Machine-learning estimates, not calculations

surrogate r2SCAN+rVV10 gives the Pa-3 copper disulfide (110)/R-3m B13C2(01-12) interface a W_sep of 2.67 J/m2.